Surrogate-model predictions for possibly hypothetical materials.

With ML-r2SCAN with HSE06 band edges, we obtain for W2B on BeTe(001) (remark: this method failed a lab check) an n-SBH of 2.0 eV. With ML-r2SCAN with HSE06 band edges, we obtain for the interface between Sc3Si5 and 3C-SiC(110) (remark: this method failed a lab check) an n-SBH of 0.5 eV. Calculations on the interface between LaPd3 and GaAs(110) with ML-r2SCAN with HSE06 band edges (remark: this method failed a lab check) yield an n-SBH of 0.7 eV. With ML-r2SCAN with HSE06 band edges, we obtain for ScNiGa2 on O-terminated diamond(110) (remark: this method failed a lab check) an n-SBH of 3.9 eV. With ML-r2SCAN with HSE06 band edges, we obtain for the interface between Mo2N and Si(110), with Pt segregation (remark: this method failed a lab check) an n-SBH of 0.6 eV. Calculations on the interface between NbMnGe and In2AsP(110) with ML-r2SCAN with HSE06 band edges (remark: this method failed a lab check) yield an n-SBH of -0.1 eV. Calculations on the interface between HfPd3 and GaN(10-10) with ML-r2SCAN with HSE06 band edges (remark: this method failed a lab check) yield an n-SBH of 0.9 eV. With ML-r2SCAN with HSE06 band edges, we obtain for the interface between ZrIr2 and diamond(001) (remark: this method failed a lab check) an n-SBH of 4.1 eV.